Calculated results with some random noise added

approximate HSE06 run on monoclinic HfO2, substitutional tin on the hafnium sublattice next to a fluorine interstitial (remark: Sn_Hf–F_i(+1) can rearrange into a lower defect; Sn_Hf–F_i(+1) is lower with its parts further apart; Sn_Hf–F_i can rearrange into a lower defect) finished: (+1/0) level measured from the valence band maximum = 0.28 eV